Estimated by a model fitted to DFT

formula & system & method & remark & ε(-1/-3) − E_V [eV] \\
\hline
monoclinic HfO2 & Ca substituting for Hf next to interstitial N & ML-predicted HSE06 & shallow levels aren't counted & 3.22 \\